Compound & Method & φ$_{Bn}$ [eV] \\
\hline
CuAu(101) in contact with Ti-terminated CaTiO$_{3}$(010) & ML-r²SCAN+rVV10 with HSE06 band edges & 0.59 \\
CuAu(101) in contact with YPO$_{4}$(100) & ML-r²SCAN+rVV10 with HSE06 band edges & 3.91 \\